PdCo2Zn in P4/mmm
functional: ML-r2SCAN
highest plasma frequency: 6.18 eV

La3Ag4Pb2Ge2 in Immm, #71
functional: ML-r2SCAN
highest plasma frequency: 3.09 eV